Surrogate-model predictions for known or invented materials:

## cubic TbBa2SbO6 (space group Fm-3m, #225)
ML-DFT (r2SCAN) results
r2SCAN high-frequency relative permittivity: 3.97

## triclinic Au7Co11Si2 (space group P1, #1), (001) slab
ML-BEEF-vdW, on RPBE's structures results
ΔE_ads of O* (DFT, BEEF-vdW): 2.15 eV